Estimated by a model fitted to DFT

formula, theory, remark, work of separation [J/m²]
cubic MgSe2(100) covered by NaTl-type LiGa(110), ML-estimated r²SCAN+rVV10, this method failed a lab check: work of separation, 1.62
Fd-3m TiW(100) [bcc (100)] on P6/mmm LaZn5(0001), ML-estimated r²SCAN+rVV10, -, 3.36
hexagonal Pd2Si(11-21) covered by monoclinic MoO2(100), ML-estimated r²SCAN+rVV10, -, 1.67
orthorhombic Pd7Se4(010) covered by hexagonal Pt2Ge(10-10), ML-estimated r²SCAN+rVV10, -, 2.65
tetragonal MnPd(110) covered by δ-Ni2Si(001), ML-estimated r²SCAN+rVV10, -, 3.48
antifluorite Be2C(111) covered by CsCl-type NdCd(111), ML-estimated r²SCAN+rVV10, this method failed a lab check: work of separation, 1.42
orthorhombic CaTi2O4(001) covered by C15 MgCu2(100), ML-estimated r²SCAN+rVV10, -, 1.52
monoclinic ZnWO4(010) covered by orthorhombic SrCaSi(100), ML-estimated r²SCAN+rVV10, -, 1.1